These calculated values have been blurred a little, so none is exact

With approximate hybrid DFT (HSE06), we obtain for In migration by the interstitial mechanism in MgO (space group Fm-3m) (rock-salt, charge +3) (remark: In r2SCAN a form with the displaced host atom further from the guest, or the host further rearranged, lies up to 0.9 eV below the lowest compact form) a migration barrier in all three dimensions of 1.74 eV.
Calculations on Ag interstitial migration in cubic GaSb (gallium antimonide) (space group F-43m, cubic) (zinc-blende, q = +1) with approximate DFT (r2SCAN) yield a migration barrier in all three dimensions of 0.19 eV.
Calculations on Mg interstitial migration in tetragonal ZrSiO4 (zirconium silicate) (space group I41/amd, tetragonal) (zircon-type, q = +2) with approximate DFT (r2SCAN) yield a migration barrier height along [0 0 1] of 0.28 eV.
With approximate DFT (r2SCAN), we obtain for Co interstitial migration in trigonal La2O3 (lanthanum oxide) (space group P-3m1, trigonal) (hexagonal, q = 0, unpaired electrons: 1) a migration energy in the (0 0 1) plane of 0.92 eV.
With approximate DFT (r2SCAN), we obtain for vacancy-mediated Cu diffusion on the Pt sublattice in cubic Pt (platinum) (space group Fm-3m, cubic) (fcc) a migration barrier in all three dimensions of 1.43 eV.
Calculations on vacancy-mediated Zr diffusion on the Ti sublattice in cubic TiN (titanium nitride) (space group Fm-3m, cubic) (rock-salt) with approximate DFT (r2SCAN) yield a migration barrier in all three dimensions of 4.81 eV.
Calculations on Ta migration by the interstitial mechanism in MoS2 (space group P63/mmc) (bulk 2H, charge 0, unpaired electrons: 5) with approximate DFT (r2SCAN) (remark: In r2SCAN a form with the displaced host atom further from the guest, or the host further rearranged, lies up to 0.6 eV below the lowest compact form; If the spin changes on the way, to 1 unpaired electrons, the barrier in r2SCAN could be as low as 1.76 eV; If the spin changes on the way, to 3 unpaired electrons, the barrier in r2SCAN could be as low as 1.78 eV) yield a migration energy in the (0 0 1) plane of 2.21 eV.
With approximate hybrid DFT (HSE06), we obtain for vacancy-mediated S diffusion on the O sublattice in rhombohedral LiTaO3 (lithium tantalate) (space group R3c, rhombohedral) (rhombohedral, q = +2) (remark: The lowest form's or the saddle's largest moves, in the smaller cell and then in HSE06, add up to over 0.8 Å, so HSE06's value is less sure) a migration energy in the (0 0 1) plane of 1.56 eV.